rhombohedral LaAlO₃(101̄4) on a HfSe₃(101) substrate, fit 2
functional: ML-r2SCAN+rVV10 with HSE06 band edges
valence offset (film less substrate): -2.92 eV

RbHoO₂(0001) on a Si(111) substrate, fit 3
functional: ML-r2SCAN+rVV10 with HSE06 band edges
remark: 4f levels left out
valence offset (film less substrate): -0.28 eV

LaYO₃(110) on a K₃Bi(0001) substrate
functional: ML-r2SCAN+rVV10 with HSE06 band edges
valence offset (film less substrate): -2.85 eV

InSb(110) on a BeS(110) substrate
functional: ML-r2SCAN+rVV10 with HSE06 band edges
valence offset (film less substrate): 2.21 eV

MgSeO₄(100) [Cmcm] on a HfSiO₄(100) substrate
functional: ML-r2SCAN+rVV10 with HSE06 band edges
valence offset (film less substrate): -0.42 eV

Rb₂S(110) on a Sb₂S₃(100) substrate
functional: ML-r2SCAN+rVV10 with HSE06 band edges
valence offset (film less substrate): 0.05 eV

Na₂S(110) on a MgTi₂O₅(001) substrate
functional: ML-r2SCAN+rVV10 with HSE06 band edges
valence offset (film less substrate): 1.46 eV

TiPtGe(110) on a cubic SrZrO₃(110) substrate
functional: ML-r2SCAN+rVV10 with HSE06 band edges
valence offset (film less substrate): 3.40 eV